Surrogate-model predictions.

Q: What does ML-r2SCAN with HSE06 band edges give for PdSb on H-terminated diamond(001) (remark: this method failed a lab check)?
A: The barrier height ΦBn is 4.91 eV.

Task: estimate the ML-r2SCAN with HSE06 band edges result for Ru on GaN(000-1) (remark: this method failed a lab check).
Answer: barrier height ΦBn 1.31 eV

Q: What does ML-r2SCAN with HSE06 band edges give for the O-terminated diamond(100)/Ru interface (remark: this method failed a lab check)?
A: The barrier height ΦBn is 3.26 eV.

Task: estimate the ML-r2SCAN with HSE06 band edges result for the 3C-SiC(100)/YAs interface (remark: this method failed a lab check).
Answer: barrier height ΦBn 0.55 eV

Task: estimate the ML-r2SCAN with HSE06 band edges result for the ZnO(101̄0)/NbS interface (remark: this method failed a lab check).
Answer: barrier height ΦBn 0.04 eV

Q: What does ML-r2SCAN with HSE06 band edges give for the Si(110)/ZrCu₅ interface (remark: this method failed a lab check)?
A: The barrier height ΦBn is 0.37 eV.

Q: What does ML-r2SCAN with HSE06 band edges give for the GaSb(100)/ScIn₃ interface (remark: this method failed a lab check)?
A: The barrier height ΦBn is 0.10 eV.

Task: estimate the ML-r2SCAN with HSE06 band edges result for PtSn on Ge(001) (remark: this method failed a lab check).
Answer: barrier height ΦBn 0.68 eV

Q: What does ML-r2SCAN with HSE06 band edges give for the CdS(101̄0)/PdSn₃ interface (remark: this method failed a lab check)?
A: The barrier height ΦBn is 0.26 eV.

Q: What does ML-r2SCAN with HSE06 band edges give for the F-terminated diamond(100)/Nb₃Pb interface (remark: this method failed a lab check)?
A: The barrier height ΦBn is 0.84 eV.

Q: What does ML-r2SCAN with HSE06 band edges give for the N-terminated diamond(110)/YPt₃ interface (remark: this method failed a lab check)?
A: The barrier height ΦBn is 2.54 eV.

Task: estimate the ML-r2SCAN with HSE06 band edges result for the diamond(111)/VP interface (remark: this method failed a lab check).
Answer: barrier height ΦBn 4.16 eV